Wherever a method is named below, the value is a machine-learned estimate of what it would give, not a calculation or measurement. Some random noise has been added.

The table lists the ML-predicted DFT-HSE06 cumulative binding energy for a monovacancy with two B substituted in its first shell in diamond-cubic germanium (Fd-3m) (remark: all defects neutral) as 0.1 eV.
System: a complex of a Li interstitial defect and a Hf interstitial defect in zinc-blende SiGe (chemically ordered alloy); functional: ML-predicted DFT-HSE06; binding energy Eb (energy cost of separating the pair) for neutral defects: 0.93 eV.
When a complex of Ge-site Ni and Si-site Ta (Ni(Ge)–Ta(Si)) in zincblende SiGe (F4̄3m, No. 216, chemically ordered alloy) is treated with ML-predicted DFT-HSE06, the binding energy for neutral pair from neutral constituents (energy cost of separating the pair) is about 2.0 eV.
Property: Eb (neutral pair from neutral constituents, energy cost of separating the pair); system: the Cl-In pair (Cl_i–In_Si) in elemental silicon; ML-predicted DFT-HSE06 value: 0.7 eV.
The ML-predicted DFT-HSE06 number for the pairing energy for neutral defects (> 0 is attractive) of Fe_Ge-N_Ge in Ge is 1.37 eV.
Next is Ru on Ge's site next to interstitial Ni in zinc-blende SiGe (F-43m, an ordered alloy), where ML-predicted DFT-HSE06 puts the binding energy of the complex for neutral pair from neutral constituents (positive = bound) at 1.27 eV.
With ML-predicted DFT-HSE06, the interstitial detachment energy (cost of moving the added interstitial far from the cluster, all species neutral) for interstitial vanadium held at a vacant site bordered by one N in substitutional positions in diamond-cubic germanium (Fd-3m) is 4.7 eV.
The total complex binding energy (summed formation energies of the neutral constituents minus that of the neutral cluster) that ML-predicted DFT-HSE06 assigns to a vacant site bordered by one Te and two Be in substitutional positions in silicon-I is 6.4 eV.
Here the association energy (positive means attraction) for neutral pair from neutral constituents for Cu on Ge's site next to interstitial Li in zinc-blende SiGe (F-43m, an ordered alloy) is given by ML-predicted DFT-HSE06 as 1.4 eV.
ML-predicted DFT-HSE06 predicts the E_bind for neutral defects (> 0 is attractive) for the Ni–Cr complex (Ni(Ge)–Cr(Si)) in zinc blende Si₀.₅Ge₀.₅ (ordered arrangement of the alloy atoms) to be about 0.93 eV.
The short answer is that the ML-predicted DFT-HSE06 capture energy (drop in energy on adding one neutral interstitial to the neutral cluster) for the complex formed when vanadium at an interstitial site joins a vacancy whose nearest neighbours include four Be in Ge is 2.25 eV.
For a pair made of a Li-on-Ge substitution and a S-on-Si substitution in zinc-blende SiGe (F-43m, cubic, modeled as an ordered alloy), the binding energy (positive if they attract) (between neutral defects) at the ML-predicted DFT-HSE06 level of theory is 3.44 eV.
Applied to S on Si's site next to Sb on Ge's site in zinc-blende SiGe (F-43m, an ordered alloy), ML-predicted DFT-HSE06 gives the pairing energy (> 0 is attractive) for neutral pair from neutral constituents as 0.9 eV.
The ML-predicted DFT-HSE06 prediction for the E_bind for neutral defects (positive if bound) of the Wᵢ–Ca_Ge complex in zinc-blende Si₀.₅Ge₀.₅ (an ordered alloy) is 2.2 eV.
Evaluating the binding energy E_b (positive if bound) for neutral pair from neutral constituents for Li on Ge's site next to interstitial Hf in zinc-blende SiGe (F-43m, an ordered alloy) with ML-predicted DFT-HSE06 gives 2.80 eV.
With the ML-predicted DFT-HSE06 functional, the binding energy E$_b$ for neutral pair from neutral constituents (positive = bound) for a defect pair of Be on a lattice site and the Li interstitial in silicon-I works out to about 1.6 eV.
We consider the vacancy-centred Zn4V cluster in α-Ge after capturing one Nb atom in an interstitial position, for which the ML-predicted DFT-HSE06 interstitial detachment energy (cost of moving the added interstitial far from the cluster, all species neutral) is about 2.0 eV.
ML-predicted DFT-HSE06 | a Cd substitutional on Si next to a Sn substitutional on Ge (Cd(Si)–Sn(Ge)) in zincblende GeSi (F-43m, an ordered alloy) | complex binding energy (> 0 is attractive) for neutral pair from neutral constituents | 0.7 eV
